These calculated values have been blurred a little, so none is exact.

Checked the approximate r²SCAN with HSE06 band edges hole barrier for the c-BN(110)–TiCu2Al interface (remark: this method failed its lab check) and got about 2.76 eV.
Going by approximate r²SCAN (VASP, on a learned potential's structure, coarse mesh), the segregation energy per defect for a (100) twist grain boundary (Σ = 5) in copper with one vacancy each on the large-volume and small-volume sites should be -0.34 eV.
The transition level above valence band (+1/0) for the B(Ga)–Li(Ga) complex in α-GaN (remark: the host may rearrange around B_Ga–Li_Ga(+1)), according to approximate HSE06, is about -0.03 eV.
For the binding energy (positive if they attract) (between neutral defects) of the Hf(Ga)–Zr(Ga) complex in beta-Ga2O3 (C2/m), approximate HSE06 yields -0.40 eV.
Note that the approximate PBE0 binding energy (positive if they attract) (Hf_Al(+1) + Mg_Al(0) → Hf_Al–Mg_Al(+1)) for the Hf(Al)–Mg(Al) complex in alpha-Al2O3 (R-3c) is about 0.7 eV.
Next is the Al(Si)–Mg(Si) complex in β-Si3N4 (P63/m), where approximate HSE06 puts the binding energy (positive if they attract) (Fermi level at mid-gap) at -1.51 eV.
For interstitial gallium (Ga(i)) diffusion in GeO2 (P42/mnm, rutile, charge state +3), the migration barrier (along [0 0 1]) expected from approximate HSE06 is about 0.53 eV.
As for F migration by the interstitial mechanism in GeO2 (P42/mnm, rutile, charge +1), the migration barrier (along [1 -1 0]) with approximate r²SCAN comes out at about 1.60 eV.
The approximate HSE06 number for the binding energy (positive if they attract) (between neutral defects) of the Li(Ga)–P(N) complex in wurtzite GaN (P63mc) (remark: Li_Ga–P_N can rearrange into a lower defect) is about 1.5 eV.
